Surrogate-model predictions

| Crystal | Space group | System | Method | Remark | Result |
|---|---|---|---|---|---|
| rutile titanium(IV) oxide | - | fluorine diffusing interstitially, +1 charge state | ML-predicted r2SCAN | - | migration barrier 1.5 eV |
| diamond cubic elemental silicon | - | interstitial iron neighboring interstitial nitrogen | ML-predicted HSE06 | - | E_b (Fe_i^{0} + N_i^{0} → (Fe_i-N_i)^{0}, positive = bound) 1.46 eV |
| zinc-blende SiGe | F-43m | interstitial Na next to interstitial Ni, an ordered alloy | ML-estimated HSE06 | - | E_b (p-type limit, E_F = E_v, positive = bound) 0.01 eV |
| BN | F-43m | Nb on B's site next to Ti on B's site | ML-estimated HSE06 | - | E_b (Nb_B^{-} + Ti_B^{-} → (Nb_B-Ti_B)^{2-}, positive = bound) 1.58 eV |
| zinc blende ZnS | - | gallium diffusing interstitially, +3 charge state | surrogate r2SCAN | - | migration barrier 1.36 eV |
| zinc blende gallium monoarsenide | - | substitutional nitrogen impurity at the arsenic site neighboring a substitutional tantalum impurity at the gallium site | ML-estimated HSE06 | shallow levels aren't counted | charge-state transition level (+/2+) referenced to the VBM 0.37 eV |
| θ-aluminum(III) oxide | - | phosphorus diffusing interstitially, +3 charge state | ML-estimated r2SCAN | - | migration barrier 1.86 eV |
| w-aluminium nitride | - | substitutional scandium impurity at the aluminum site neighboring interstitial carbon | ML-predicted HSE06 | shallow levels aren't counted | charge-state transition level (2-/-) referenced to the VBM 3.81 eV |